Estimates for ideal, clean interfaces

| compound | functional | remark | work of separation [J m-2] |
|---|---|---|---|
| tetragonal TaAs(001) covered by orthorhombic Pd7Se4(010) | estimated r2SCAN+rVV10 | - | 3.51 |
| orthorhombic TlAgTe(001) covered by hexagonal Cr2AlC(0001) | estimated r2SCAN+rVV10 | this method failed a lab check: work of separation | 2.22 |
| trigonal ThCu2P2(0001) covered by cubic V3Sb(100) | estimated r2SCAN+rVV10 | this method failed a lab check: work of separation | 2.53 |
| orthorhombic Bi2TeO5(100) covered by tetragonal TiGa3(001) | estimated r2SCAN+rVV10 | this method failed a lab check: work of separation | 1.19 |
| Pm-3m SrTl(110) on I4/mcm Pt3Ge(101) | estimated r2SCAN+rVV10 | - | 2.45 |
| face-centered cubic Al(111) covered by L12 Ni3Si(100) | estimated r2SCAN+rVV10 | - | 4.97 |
| Fd-3m SrPd2(111) on R-3m B13C2(0001) | estimated r2SCAN+rVV10 | - | 2.9 |
| tetragonal LaOCl(001) covered by cubic GeTe(100) | estimated r2SCAN+rVV10 | - | 0.44 |
| SiO2(001) [P41212] covered by cubic LiBr(100) | estimated r2SCAN+rVV10 | - | 1.07 |
| rhombohedral SrCN2(11-20) covered by cubic LuPd(110) | estimated r2SCAN+rVV10 | this method failed a lab check: work of separation | 1.16 |
| Cu3Au(111)/ThO2(111) interface | estimated r2SCAN+rVV10 | this method failed a lab check: a work of adhesion's change between two substrates | 0.87 |
| trigonal Ce2N2Se(01-11) covered by cubic ScAs(100) | estimated r2SCAN+rVV10 | this method failed a lab check: work of separation | 1.55 |